These calculated values have been blurred a little, so none is exact.

As for a Σ5(310) Mo grain boundary with C at interstitial sites 1 and 2 (2-fold supercell), the segregation energy normalized by the number of defects with approximate r²SCAN (Ansatz, on a learned potential's structure, coarse mesh) comes out at -2.11 eV.
The approximate r²SCAN (VASP, on a learned potential's structure, cutoff ev: 450, mesh ang: 32) segregation energy normalized by the number of defects for a Σ = 3 (112) boundary in copper with the atom at its spacious site removed (2-fold cell) is about -0.09 eV.
For a Σ5(210) grain boundary in rhodium with boron occupying interstice 1 and silicon replacing the host atom at the spacious site, the approximate r²SCAN (VASP, on a learned potential's structure, cutoff ev: 450, mesh ang: 32, semicore: True) segregation energy normalized by the number of defects is -0.6 eV.
In the approximate r²SCAN (Ansatz, relaxing) description of a Σ27(115) grain boundary in Cu with C in hole 1 and O for its roomy atom and its tight atom taken out, the segregation energy normalized by the number of defects is -0.9 eV.
With exchange and correlation described by approximate r²SCAN (Ansatz, on a learned potential's structure, coarse mesh), the segregation energy normalized by the number of defects for the Cu Σ5(310) GB with S inserted into cavity 1 is -0.28 eV.
Estimated segregation energy normalized by the number of defects for the Cu Σ5(310) GB with interstitial S (site 1) and substitutional S (compressed site) (approximate LDA (Quantum ESPRESSO, on a learned potential's structure)): -1.34 eV.
We report the approximate r²SCAN (VASP, on a learned potential's structure, cutoff ev: 450, mesh ang: 32) segregation energy normalized by the number of defects for a Σ3 twist (110) grain boundary in Cu with O for its roomy atom and S for its tight atom as about -0.27 eV.
With approximate r²SCAN (VASP, on a learned potential's structure, cutoff ev: 450, mesh ang: 32, semicore: True), the segregation energy normalized by the number of defects for a (11$\bar{2}$2) grain boundary in ruthenium with carbon occupying interstitial position 3 is about 0.0 eV.
For Σ9(221) Co with N_i at GB site 1, the approximate r2SCAN meta-GGA segregation energy normalized by the number of defects is -0.63 eV.
